Surrogate-model predictions

| compound | symmetry | case | method | result |
|---|---|---|---|---|
| HfZrO4 | Pc | As on Zr's site next to Sb on Zr's site, an ordered alloy | ML-estimated HSE | E_bind (energy released on pairing) for (As_Zr-Sb_Zr)^{2-} from As_Zr^{-} + Sb_Zr^{-} 0.2 eV |
| monoclinic HfO2 | - | (Cr_i + Ca_Hf) complex | estimated HSE | E_bind (energy released on pairing) for (Ca_Hf-Cr_i)^{+} from Ca_Hf^{2-} + Cr_i^{3+} 2.05 eV |
| 2H-MoS2 | No. 194 | (Te_S + P_S) complex | ML-estimated HSE | E_bind (energy released on pairing) for EF at the CBM 0 eV |
| alpha-quartz SiO2 | No. 154 | (Na_i + Fe_i) complex | estimated HSE | E_bind (energy released on pairing) for (Fe_i-Na_i)^{2+} from Fe_i^{+} + Na_i^{+} -1.05 eV |
| monoclinic ZrO2 | P21/c | C on Zr's site next to interstitial O | estimated HSE | E_bind (energy released on pairing) for (C_Zr-O_i)^{+} from C_Zr^{0} + O_i^{+} 1.26 eV |
| rutile GeO2 | - | (La_Ge + B_Ge) complex | surrogate HSE | E_bind (energy released on pairing) for EF at the CBM 0.31 eV |
| zincblende BAs | - | (Sn_B + Mg_B) complex | ML-predicted HSE | E_bind (energy released on pairing) for neutral pair from neutral constituents 2.11 eV |
| InGaZnO4 | P2/m | Ca on Zn's site next to Sc on In's site, an ordered alloy | surrogate HSE | E_bind (energy released on pairing) for EF at the CBM 0.06 eV |
| alpha-Al2O3 | No. 167 | (Be_i + Ti_Al) complex | estimated HSE | E_bind (energy released on pairing) for (Ti_Al-Be_i)^{0} from Ti_Al^{0} + Be_i^{0} 1.21 eV |
| zincblende GaP | No. 216 | (Fe_i + Se_P) complex | ML-HSE | E_bind (energy released on pairing) for (Se_P-Fe_i)^{2+} from Se_P^{+} + Fe_i^{+} -0.47 eV |
| cubic Y2O3 | Ia-3 | P on Y's site next to Se on O's site | ML-predicted HSE | E_bind (energy released on pairing) for (P_Y-Se_O)^{4-} from P_Y^{4-} + Se_O^{0} 1.45 eV |
| wurtzite AlN | - | (Sc_Al + Ba_Al) complex | ML-estimated HSE | E_bind (energy released on pairing) for neutral pair from neutral constituents 0.13 eV |
| diamond cubic Si | - | (Cr_i + Co_i) complex | estimated HSE | E_bind (energy released on pairing) for (Co_i-Cr_i)^{0} from Co_i^{0} + Cr_i^{0} 0.58 eV |
| rutile TiO2 | No. 136 | (Cl_i + Sr_Ti) complex | ML-HSE | E_bind (energy released on pairing) for (Sr_Ti-Cl_i)^{2-} from Sr_Ti^{2-} + Cl_i^{0} 0.33 eV |
| ZrSiO4 | I41/amd | As on Si's site next to interstitial Cl | ML-HSE | E_bind (energy released on pairing) for (As_Si-Cl_i)^{+} from As_Si^{+} + Cl_i^{0} 0.26 eV |
| zincblende ZnSe | - | (S_Se + Mg_Zn) complex | ML-predicted HSE | E_bind (energy released on pairing) for EF at the VBM 0.19 eV |
| zircon-type HfSiO4 | - | (As_Si + As_Hf) complex | estimated HSE | E_bind (energy released on pairing) for (As_Hf-As_Si)^{2-} from As_Hf^{-} + As_Si^{-} 0.6 eV |
| wurtzite GaN | - | (Mo_Ga + As_Ga) complex | ML-estimated HSE | E_bind (energy released on pairing) for (As_Ga-Mo_Ga)^{4+} from As_Ga^{2+} + Mo_Ga^{2+} -1.6 eV |
| zincblende ZnS | No. 216 | (Se_S + P_Zn) complex | surrogate HSE | E_bind (energy released on pairing) for EF at the VBM 0.2 eV |
| tetragonal SrTiO3 | - | (In_Ti + Fe_Ti) complex | estimated HSE | E_bind (energy released on pairing) for EF at midgap -0.15 eV |
| beta-Si3N4 | No. 176 | (Ta_Si + Sc_Si) complex | ML-estimated HSE | E_bind (energy released on pairing) for (Sc_Si-Ta_Si)^{0} from Sc_Si^{-} + Ta_Si^{+} 0.73 eV |
| 3C-SiC | - | (S_C + Cl_C) complex | ML-estimated HSE | E_bind (energy released on pairing) for neutral pair from neutral constituents 0 eV |
| monoclinic Ga2O3 | - | (C_i + Hf_Ga) complex | estimated HSE | E_bind (energy released on pairing) for Fermi level at the host's own trapped hole's level -0.86 eV |
| ceria (CeO2) | No. 225 | complex of substitutional Hf on the Ce site and substitutional Cu on the Ce site | ML-estimated HSE | E_bind (energy released on pairing) for (Cu_Ce-Hf_Ce)^{2+} from Cu_Ce^{+} + Hf_Ce^{+} 0.48 eV |
| bixbyite In2O3 | Ia-3 | C on O's site next to interstitial K | surrogate HSE | E_bind (energy released on pairing) for (C_O-K_i)^{2+} from C_O^{2+} + K_i^{+} + e⁻ -0.26 eV |
| orthorhombic Si2N2O | No. 36 | (Li_i + F_i) complex | surrogate HSE | E_bind (energy released on pairing) for neutral pair from neutral constituents 6.07 eV |
| 2H-WSe2 | - | (Fe_W + C_Se) complex | surrogate HSE | E_bind (energy released on pairing) for (C_Se-Fe_W)^{2-} from C_Se^{2-} + Fe_W^{0} -0.02 eV |
| cubic Sc2O3 | No. 206 | (Zr_Sc + In_Sc) complex | surrogate HSE | E_bind (energy released on pairing) for (In_Sc-Zr_Sc)^{+} from In_Sc^{0} + Zr_Sc^{+} 0.05 eV |
| cubic GaAs | - | (Ge_Ga + F_As) complex | ML-predicted HSE | E_bind (energy released on pairing) for (F_As-Ge_Ga)^{-} from F_As^{2-} + Ge_Ga^{+} 1.36 eV |
| rhombohedral LaAlO3 | No. 167 | (F_i + Ga_La) complex | ML-HSE | E_bind (energy released on pairing) for EF at midgap 0.53 eV |